Neural-network predictions for materials that may not exist (not simulated directly):

Compound	Space group	System	Method	Remark	Result
Mg dissolved in Cu at 600 K	-	-	ML-r2SCAN	-	free energy of grain boundary segregation -0.46 eV
Ti3NbN	C2/m	(20-1) surface	ML-r2SCAN	-	work function φ 4.23 eV
Cs2TlSb	R3	-	ML-r²SCAN+rVV10	-	compression modulus 12.4 GPa
β-Ga2O3 (100)–TiAl interface	-	-	ML-r²SCAN with HSE06 band edges	this method failed a lab check	electron Schottky barrier 0.01 eV